Formula & Symmetry & System & Functional & Remark & Result \\
\hline
La₃AlO₆ (lanthanum aluminum oxide) & Cmc2₁ & - & ML-hybrid DFT (HSE06) & - & static εr 17.5 \\
film of AgMg(110) on CaTiO₃(100) & - & - & ML-r2SCAN+rVV10 with HSE06 band edges & - & n-type Schottky barrier height 0.10 eV \\
Co1 Mg4 Mn2 O12 Si2 & P4̄2m & - & ML-r2SCAN+U, with HSE06's ε∞ & - & static εr 8.8 \\
SnRu₂Se₄ (tin ruthenium selenide) & P4₃32 & - & ML-r2SCAN+rVV10 & - & estimated bandgap energy 0.14 eV \\
KNa2Ni2F7 & I4/mmm & - & ML-r2SCAN+U & - & hole effective mass 8.5 mₑ \\
Ir8O & P21/m & - & ML-hybrid DFT (HSE06) & - & estimated bandgap energy 0.00 eV \\
P4₂/nmc TiO₂(100) on a F4̄3m CdTe(110) substrate & - & - & ML-r2SCAN+rVV10 with HSE06 band edges & - & band offset VBM(TiO₂) − VBM(CdTe) -2.81 eV \\
NdMoO4Br & P-1 & N on O's site & ML-r2SCAN with HSE06 band edges & further charges may be stable; 4f levels left out & charge-state transition level (0/−1) referenced to the VBM 0.89 eV \\
Nb15 O64 Sb1 Sr24 & R3m & - & ML-DFT (r2SCAN) & - & static εr 17.4 \\
Ge1 In4 Sn1 Te2 & I4̄2m & - & ML-r2SCAN+rVV10 & - & incompressibility 41.1 GPa \\
Cu2ZnTi2Sb2O12 & Pnnn & - & ML-r2SCAN+U & without LO-TO splitting & highest optical phonon frequency at Γ 807 cm⁻¹ \\
amorphous In50W27Zn23 oxide & - & - & ML-r2SCAN+rVV10 & a learned potential made the glass & density 6.72 g/cm^3 \\
crystalline TiYN₂ deposited on a-HfSiO₄ & - & - & ML-DFT (r2SCAN) & a learned potential made the glass & unrelaxed work of adhesion 1.57 J/m^2 \\
KAg₂F₃ (potassium silver fluoride) & Cmc2₁ & (110) surface plane, from the bulk band edges & ML-hybrid DFT (HSE06) & - & ionisation energy 6.09 eV \\
CoNi₂B (cobalt nickel boride) & Pnma & - & ML-DFT (r2SCAN) & - & formation enthalpy -0.14 eV atom⁻¹ \\
amorphous Zr69Sc26Sr5 oxide & - & - & ML-r2SCAN+rVV10 & a learned potential made the glass & elastic modulus 134 GPa \\